Neural-network predictions for possibly hypothetical materials (not first-principles results):

When glassy arsenic-selenium-sulfur (33 at.% As, 10 at.% Se and 57 at.% S) is calculated with ML-r2SCAN+rVV10 (remark: a learned potential made the glass), the Young's modulus is 14 GPa.

When glassy Si<sub>19.5</sub>K<sub>13.2</sub>P<sub>6.2</sub>O<sub>61.1</sub> is calculated with ML-r2SCAN+rVV10 (remark: a learned potential made the glass), the Young's modulus is 34 GPa.

We ran ML-r2SCAN+rVV10 on glassy arsenic-antimony-sulfur (47 at.% As, 22 at.% Sb and 31 at.% S) (remark: a learned potential made the glass) and found that its Young's modulus is 23 GPa.

We ran ML-r2SCAN+rVV10 on glassy germanium-tellurium-selenium (19 at.% Ge, 41 at.% Te and 40 at.% Se) (remark: a learned potential made the glass) and found that its Young's modulus is 16 GPa.

When amorphous Ag59Zn30Ga11 oxide is calculated with ML-r2SCAN+rVV10 (remark: a learned potential made the glass), the Young's modulus is 69 GPa.

When amorphous Zn46Sn42Si12 oxide is calculated with ML-r2SCAN+rVV10 (remark: a learned potential made the glass), the Young's modulus is 108 GPa.

When amorphous Co64B23Zr8Nb5 is calculated with ML-r2SCAN (remark: a learned potential made the glass; the modulus is about 15% above a fully relaxed glass's), the Young's modulus is 180 GPa.

When glassy Ti<sub>26</sub>Al<sub>5.5</sub>Ge<sub>2.7</sub>O<sub>65.8</sub> is calculated with ML-r2SCAN+rVV10 (remark: a learned potential made the glass), the Young's modulus is 123 GPa.